CsH16N6O20P12 [No. 2] by ML-r2SCAN+rVV10 shifted to the HSE06 gap -> coefficient of direct absorption for 589 nm light 0.0 per μm
Br3CsF3FrH4 [No. 198] by ML-r2SCAN+rVV10 shifted to the HSE06 gap -> coefficient of direct absorption for 589 nm light 0.0 per μm
C2H10TeN2O10S2 [No. 15] by ML-r2SCAN+U+rVV10 shifted to the HSE06 gap -> coefficient of direct absorption for 589 nm light 0.0 per μm
MgS6Sr5 [No. 12] by ML-r2SCAN+rVV10 shifted to the HSE06 gap -> coefficient of direct absorption for 589 nm light 0.0 per μm
Ba2KO10P3 [No. 8] by ML-r2SCAN shifted to the HSE06 gap -> coefficient of direct absorption for 589 nm light 0.0 per μm
CrFe3Li4O8 [No. 21] by ML-r2SCAN+U shifted to the HSE06 gap -> coefficient of direct absorption for 589 nm light 0.0 per μm
Ca5AcAgTe5Se2 [P21/m] by ML-r2SCAN+rVV10 shifted to the HSE06 gap -> coefficient of direct absorption for 589 nm light 0.1 per μm
AlBaO5Pa [No. 15] by ML-r2SCAN shifted to the HSE06 gap -> coefficient of direct absorption for 589 nm light 0.0 per μm